Machine-learning estimates, not calculations

| Compound | Symmetry | System | Method | Result |
|---|---|---|---|---|
| monoclinic HfO2 | P21/c | Be on Hf's site next to Sr on Hf's site | ML-predicted HSE06 | Fermi-level-dependent binding energy at mid-gap -0.15 eV |
| ZnS | F-43m | Sr_int with charge +2, zinc-blende | ML-r2SCAN | migration barrier 1.19 eV |
| 4H-SiC | - | Li_C substitutional defect as a nearest neighbour of the Al_Si substitutional defect | estimated HSE06 | binding energy (positive if they attract) (Al_Si(-1) + Li_C(-2) → Al_Si–Li_C(-3)) -0.8 eV |
| Ge | Fd-3m | Br_Ge + V_Ge complex in the +1 charge state, diamond-cubic | ML-estimated r2SCAN | migration barrier 1.52 eV |